Estimates for ideal, clean interfaces

- Nb2B3(010)/Rb2O(110) junction: surrogate r²SCAN+rVV10 (remark: this method failed a lab check: work of separation) work of separation 1.5 J/m2
- Fd-3m Ti2C(110) on R-3m NaHF2(01-12): surrogate r²SCAN+rVV10 (remark: this method failed a lab check: work of separation) work of separation 1.57 J/m2
- Ir(100)/Zn3P2(100) junction: surrogate r²SCAN+rVV10 (remark: this method failed a lab check: work of separation) work of separation 3.74 J/m2
- MoP2(111)/MgPd(110) junction: surrogate r²SCAN+rVV10 work of separation 2.4 J/m2
- TiW(100) [bcc (100)]/MgRh2O4(110) junction: surrogate r²SCAN+rVV10 (remark: this method failed a lab check: work of separation) work of separation 5.44 J/m2
- CuZn(110) in contact with PdSi(011) (MnP type): surrogate r²SCAN+rVV10 (remark: this method has passed no lab check, and failed one on pairs that react) work of separation 2.32 J/m2
- LaCuOS(101)/RbTmS2(10-14) junction: surrogate r²SCAN+rVV10 work of separation 1.26 J/m2
- As2Te3(100)/CsS(011) junction: surrogate r²SCAN+rVV10 work of separation 0.2 J/m2